Compound  Space group  Functional  Remark  Result
crystalline Os3Zr on amorphous HfO2, interfacial oxygen 2 nm⁻²  -  ML-DFT-r2SCAN  a learned potential made the glass; this method failed a lab check  Φ_m,eff 4.27 eV
GaZn3Mg9Se13  No. 215  ML-r²SCAN and r²SCAN+rVV10  -  electronic dielectric constant 5.13
Na3P  No. 225  ML-DFT-r2SCAN  -  ε_s 24.9
Si0.55Al0.45O1.57N0.137 glass  -  ML-DFT-r2SCAN  a learned potential made the glass  predicted bandgap energy with band tails included 3.96 eV